formula & symmetry & case & method & remark & result \\
\hline
TiN(001) on Pt2Si(112) (ThH2 structure) & - & - & ML-r²SCAN+rVV10 & this method failed a lab check & interface separation energy 1.92 J/m² \\
HfO2 (110) [Fm-3m] deposited on Y2O3 (110) [Ia-3] & - & - & ML-r²SCAN+rVV10 & this method failed a lab check & work of separation per unit area 3.37 J/m² \\
HgIn4As4Se & R3m & Rh on Hg's site & ML-HSE06 & further charges may be stable & E(-/0) - E_VBM 0.48 eV \\
Y9Hf6Fe3CoGe13 & P6_3/mcm & - & ML-r2SCAN & - & intraband plasma frequency 1.52 eV \\
Ca5LaGa6 & Cmmm & - & ML-r2SCAN & - & estimated band gap 0.00 eV \\
Sr2ScGeSe5 & Cmc2_1 & - & ML-r²SCAN+rVV10 & - & K0 45.5 GPa \\
junction between InP and AlSb0.3125As0.6875, pseudomorphic on InP(110) & - & - & ML-HSE06 + spin-orbit coupling & this method failed a lab check & hole barrier from the first layer into the second layer -0.36 eV \\
interface between Mo3Ba and Al2O3 & - & - & ML-r2SCAN & a learned potential made the glass; this method failed a lab check & WF_eff 3.32 eV \\
GeHfOx glass (Ge:Hf = 84:16) & - & - & ML-r²SCAN+rVV10 & a learned potential made the glass & density 4.47 g/cm3 \\
amorphous La79Ti21 oxide & - & - & ML-r²SCAN+rVV10 & a learned potential made the glass & Young's modulus (Y) 84 GPa \\
Li2BeSiSe4 & I-4 & - & ML-r2SCAN & - & effective mass (holes) 0.80 m0 \\
Y6GaSe5 (yttrium gallium selenide) & C2/m & - & ML-HSE06+D3 & - & enthalpy of formation -1.88 eV/atom \\